These calculated values have been blurred a little, so none is exact

approximate HSE06 predicts that the Mg_Hf-Ta_Hf pair in monoclinic HfO2 (P21/c) has a transition level above valence band (-2/-3) of 5.73 eV.